Within ML-r2SCAN+rVV10, Pnma Sb2Se3(100) on P42/mnm SnO2(110) is found to have a closest atomic contact across the interface of 2.3 Å.